Estimates from a network trained on simulations (not first-principles results):

- tetragonal Be2GaVN4 (I-42m): ML-DFT (r2SCAN) static k value 12.5
- Rb2UF6 (P-3): ML-r2SCAN+U and HSE06 static k value 8.3
- VMnCuO<sub>4</sub> (Pnma, #62): ML-r2SCAN+U and HSE06 static k value 16.4
- BiRbAs<sub>2</sub>S<sub>6</sub> (P2<sub>1</sub>, #4): ML-DFT (r2SCAN) static k value 15.0
- Li2ZnSnS4 (Pc): ML-r2SCANh static k value 7.1
- SnIn<sub>2</sub>CoO<sub>6</sub> (R3, #146): ML-r2SCAN+U and HSE06 static k value 11.7
- TiSrO<sub>3</sub> (Pm-3m, #221): ML-DFT (r2SCAN) static k value 161
- Zr<sub>5</sub>MgBa<sub>24</sub>O<sub>36</sub> (P-1, #2): ML-r2SCANh static k value 28.5